melt-quenched amorphous (BaO)0.6(GeO2)0.4 | ML-r2SCAN+rVV10 (remark: a learned potential made the glass) | mass per unit volume 5.2 g/cc
a-Co41Fe18Nb13B28 (at.%) | ML-DFT (r2SCAN) (remark: a learned potential made the glass) | mass per unit volume 7.9 g/cc
melt-quenched amorphous Si0.82Nb0.18O0.517N1.049 | ML-r2SCAN+rVV10 (remark: a learned potential made the glass) | mass per unit volume 3.4 g/cc
melt-quenched amorphous Ga20Ge18As18Se44 (at.%) | ML-r2SCAN+rVV10 (remark: a learned potential made the glass) | mass per unit volume 4.8 g/cc